The (100) surface of silver aluminium sulfide (AgAlS2) (No. 33) (from the bulk band edges) was studied in ML-r²SCAN, where its ionization energy equals 6.52 eV.
Within ML-r²SCAN, the Ba3AlN3(10-10) surface (No. 176) (from the bulk band edges) is found to have an ionization energy of 2.01 eV.
Within ML-HSE06, the (100) surface of RbCrF4·2H2O (C2/c) (from the bulk band edges) is found to have an ionization energy of 6.66 eV.
the CuZnGaS3(102) surface (No. 24) (from the bulk band edges) was studied in ML-r²SCAN, where its ionization energy equals 5.36 eV.
Within ML-r²SCAN, the (21-1) surface of SrCe(O2)2 (C2) (from the bulk band edges) is found to have an ionization energy of 5.82 eV.
Within ML-r²SCAN, the (010) surface of Pb6MgTeO10 (C2221) (from the bulk band edges) is found to have an ionization energy of 5.40 eV.
The (0001) surface of Cs3Tl2Br9 (P63/mmc) (from the bulk band edges) was studied in ML-r2SCAN+rVV10, where its ionization energy equals 6.64 eV.
Within ML-r2SCAN+rVV10, the (111) surface of C7H14O6P2 (C2/c) (from the bulk band edges) is found to have an ionization energy of 6.68 eV.
the Ca2MnWO6(010) surface (No. 14) (from the bulk band edges) was studied in ML-r2SCAN+U, where its ionization energy equals 5.60 eV.
The (100) surface of HgZnSe2 (Pmc21) (from the bulk band edges) was studied in ML-HSE06, where its ionization energy equals 5.87 eV.
The (100) surface of Rb3InS3 (P21/c) (from the bulk band edges) was studied in ML-HSE06, where its ionization energy equals 4.42 eV.
Within ML-HSE06, the K4Rb2Mg3C6O18(01-12) surface (No. 148) (from the bulk band edges) is found to have an ionization energy of 6.21 eV.
The (121) surface of SrGa2O4 (Pmmn) (from the bulk band edges) was studied in ML-r²SCAN, where its ionization energy equals 6.31 eV.
Within ML-r²SCAN, the KLi2BO3(100) surface (No. 62) (from the bulk band edges) is found to have an ionization energy of 4.68 eV.
Within ML-r²SCAN, the CaSc2Se4(100) surface (No. 62) (from the bulk band edges) is found to have an ionization energy of 4.88 eV.
The (110) surface of AgTeO2(NO3) (Pbcn) (from the bulk band edges) was studied in ML-HSE06, where its ionization energy equals 7.34 eV.
the BiCoSnO5(11-1) surface (No. 15) (from the bulk band edges) was studied in ML-r2SCAN+U, where its ionization energy equals 5.94 eV.
The (110) surface of SrO (Fm-3m) (from the bulk band edges) was studied in ML-r2SCAN+rVV10, where its ionization energy equals 4.05 eV.
Within ML-HSE06, the (01-12) surface of Ba3MgPa2O9 (P-3m1) (from the bulk band edges) is found to have an ionization energy of 5.88 eV.
Within ML-HSE06, the SrCaYRuO6(010) surface (No. 7) (from the bulk band edges) is found to have an ionization energy of 6.54 eV.
Within ML-HSE06, the (100) surface of CaCrSe4 (I41/amd) (from the bulk band edges) is found to have an ionization energy of 6.02 eV.
the NaYW2O8(010) surface (No. 13) (from the bulk band edges) was studied in ML-HSE06, where its ionization energy equals 8.34 eV.
The (11-1) surface of BTO (BaTiO3) (No. 11) (from the bulk band edges) was studied in ML-HSE06, where its ionization energy equals 6.89 eV.
the β-calcium pentafluoroaluminate(001) surface (from the bulk band edges) was studied in ML-HSE06, where its ionization energy equals 10.28 eV.
Within ML-HSE06, the ordered MgAs0.5P0.5(101) surface (No. 19) (from the bulk band edges) is found to have an ionization energy of 4.19 eV.
Within ML-r2SCAN+U, the PuSnF5(13-1) surface (No. 15) (from the bulk band edges) is found to have an ionization energy of 5.03 eV.
Within ML-r²SCAN, the Rb2BeH4(101) surface (No. 6) (from the bulk band edges) is found to have an ionization energy of 4.78 eV.
The (110) surface of KAsO2 (C2/c) (from the bulk band edges) was studied in ML-HSE06, where its ionization energy equals 4.86 eV.
the ordered Ga0.5Al0.5P(100) surface (No. 33) (from the bulk band edges) was studied in ML-r2SCAN+rVV10, where its ionization energy equals 5.73 eV.
The (111) surface of sodium sulphide (Na2S) (No. 225) (from the bulk band edges) was studied in ML-HSE06, where its ionization energy equals 4.54 eV.
the ordered Mg0.5Cd0.5Te(100) surface (No. 115) (from the bulk band edges) was studied in ML-r2SCAN+rVV10, where its ionization energy equals 5.89 eV.
The (120) surface of rubidium magnesium phosphate (RbMgPO4) (No. 33) (from the bulk band edges) was studied in ML-HSE06, where its ionization energy equals 7.36 eV.